{"formula": "Si3Ge–amorphous Y0.6Zr0.4O1.7 interface", "xc": "ML-r2SCAN with hybrid band edges", "remark": "a learned potential made the glass; this method failed a lab check", "conduction-band offset (insulator minus the semiconductor) [eV]": 1.79}
{"formula": "Cs2OsAl2", "sg": "Ibam", "xc": "ML-r2SCAN+rVV10", "formation energy from the elements [eV atom⁻¹]": 0.02}
{"formula": "CaAu3P", "sg": "Cmcm", "xc": "ML-DFT (r2SCAN)", "predicted energy band gap [eV]": 0.00}
{"formula": "amorphous Al2O3 with a CdPt metal gate, with 4.5 interfacial O atoms per nm²", "xc": "ML-DFT (r2SCAN)", "remark": "a learned potential made the glass", "rigid work of separation [J/m^2]": 2.69}
{"formula": "intermetallic Rh5Ir2Cu", "sg": "P4/mmm", "case": "(102) face", "xc": "ML-DFT (r2SCAN)", "WF [eV]": 5.07}
{"formula": "2L-CrBr3 (SG 12)", "xc": "ML-r2SCAN+rVV10", "remark": "this method failed a lab check", "separation energy per unit area [J/m^2]": 0.202}
{"formula": "Tl(0001) on Al-ended LiAlO2(101) (γ-LiAlO2 structure)", "xc": "ML-r2SCAN+rVV10 with HSE06 band edges", "Schottky barrier to the conduction band [eV]": 2.82}
{"formula": "Nb15V2Fe12Si19", "sg": "P4/mmm", "xc": "ML-DFT (r2SCAN)", "bulk modulus B [GPa]": 197}
{"formula": "zirconium sulfide ZrS", "sg": "Fm-3m", "xc": "ML-DFT-PBEsol", "resistivity ρ at 300 K [micro-ohm cm]": 31.8}
{"formula": "scandium palladium telluride Sc6PdTe2", "sg": "P-62m", "case": "(21-31) face", "xc": "ML-DFT (LDA)", "surface energy per unit area [J/m^2]": 1.20}
{"formula": "CdIn4P4S", "sg": "P-1", "case": "N incorporated on the S sublattice, in the growth limit that most favours this defect", "xc": "ML-r2SCAN+rVV10 with HSE06 band edges", "remark": "further charges may be stable", "formation energy ΔE_f with the Fermi level at the center of the bandgap [eV]": 2.12}
{"formula": "Ti3Se4S2O18", "sg": "P6_3mc", "xc": "ML-r2SCAN+U", "shear modulus μ [GPa]": 25.5}
{"formula": "Co3NiP2", "sg": "Pmc21", "case": "(110) surface", "xc": "ML-DFT (r2SCAN)", "surface energy per unit area [J/m^2]": 1.89}
{"formula": "Sc8Se3In", "sg": "P4/mmm", "xc": "ML-DFT (r2SCAN)", "predicted energy band gap [eV]": 0.00}
{"formula": "amorphous Si67Hf33 oxynitride with 67% N", "xc": "ML-r2SCAN+rVV10", "remark": "a learned potential made the glass", "per-atom formation energy [eV atom⁻¹]": -1.86}
{"formula": "W(110) deposited on LiYF4(112)", "xc": "ML-r2SCAN+rVV10 with HSE06 band edges", "Schottky barrier to the conduction band [eV]": 3.92}